Rough figures, taken from calculations and perturbed at random

approximate HSE06 run on o-HfO2 [Pca21], complex of a C atom occupying an O site and Zr at a Hf site finished: depth of the +3/+1 level below the CBM = 2.81 eV